Calculated results with some random noise added

When Sn at a Hf site paired with a vacancy on the Hf site in monoclinic HfO2 is calculated with approximate HSE06 (remark: the host may rearrange around Sn_Hf–v_Hf(0); Sn_Hf–v_Hf can rearrange into a lower defect; the host may rearrange around v_Hf(0)), the E_B (neutral) is -0.1 eV.